## a-Si₀.₆Mg₀.₄O₁.₃₃N₀.₁₈
an ML model of a learned potential results
mass density: 2.6 g/cm3

## a-Ge₁₉Si₁₇As₁₁Sb₅S₄₈ (at.%)
an ML model of a learned potential results
mass density: 2.8 g/cm3

## amorphous As88Mg12 oxide
an ML model of a learned potential results
mass density: 3.5 g/cm3

## a-SiO₂–Al₂O₃–SrO (67.5 mol% SiO₂, 18.3 mol% Al₂O₃, 14.2 mol% SrO)
an ML model of a learned potential results
mass density: 2.6 g/cm3

## a-Si₀.₇₈La₀.₁₈Sc₀.₀₄O₀.₉₈N₀.₆
an ML model of a learned potential results
mass density: 3.5 g/cm3

## a-Al₂O₃–MgO–SiO₂ (41.8 mol% Al₂O₃, 35.5 mol% MgO, 22.7 mol% SiO₂)
an ML model of a learned potential results
mass density: 2.8 g/cm3

## amorphous Al44Si40Sr16 oxynitride with 8% N
an ML model of a learned potential results
mass density: 3.0 g/cm3

## a-Ga₈As₁₇Te₇₅ (at.%)
an ML model of a learned potential results
mass density: 5.5 g/cm3

## a-Al₂O₃–SiO₂–Y₂O₃ (35.5 mol% Al₂O₃, 55.1 mol% SiO₂, 9.4 mol% Y₂O₃)
an ML model of a learned potential results
mass density: 2.9 g/cm3

## a-Ge₁₈P₃₀Te₁₂Se₄₀ (at.%)
an ML model of a learned potential results
mass density: 4.1 g/cm3

## a-Si₀.₅₄La₀.₃₆Ta₀.₁O₁.₃₄N₀.₃₆
an ML model of a learned potential results
mass density: 4.8 g/cm3

## a-Ge₁₆As₁₆Sb₃₂S₃₆ (at.%)
an ML model of a learned potential results
mass density: 4.4 g/cm3

## a-Ge₁₃Te₃₄S₅₃ (at.%)
an ML model of a learned potential results
mass density: 3.8 g/cm3

## a-SiO₂–Al₂O₃–La₂O₃–MgO (70.4 mol% SiO₂, 11.7 mol% Al₂O₃, 11.7 mol% La₂O₃, 6.2 mol% MgO)
an ML model of a learned potential results
mass density: 3.2 g/cm3

## amorphous Si84Sr11La5 oxide
an ML model of a learned potential results
mass density: 2.7 g/cm3

## amorphous Al73Ga27 oxide
an ML model of a learned potential results
mass density: 3.3 g/cm3

## a-Si₀.₄₅Y₀.₄₄Al₀.₁₁O₁.₄₃N₀.₂
an ML model of a learned potential results
mass density: 3.8 g/cm3

## amorphous La49Si39Al12 oxynitride with 6% N
an ML model of a learned potential results
mass density: 4.7 g/cm3

## a-Sr₀.₇₃Si₀.₂₇O₁.₀₇N₀.₁₃
an ML model of a learned potential results
mass density: 4.1 g/cm3

## a-Si₀.₈₄Al₀.₁₆O₁.₃₅N₀.₃₈
an ML model of a learned potential results
mass density: 2.5 g/cm3

## a-Si₁₀Sb₅Te₈₅ (at.%)
an ML model of a learned potential results
mass density: 5.4 g/cm3

## a-Ge₁₇As₁₃Se₇₀ (at.%)
an ML model of a learned potential results
mass density: 4.0 g/cm3

## amorphous Sb77La23 oxynitride with 8% N
an ML model of a learned potential results
mass density: 5.2 g/cm3

## amorphous Mg62Si28La10 oxide
an ML model of a learned potential results
mass density: 3.4 g/cm3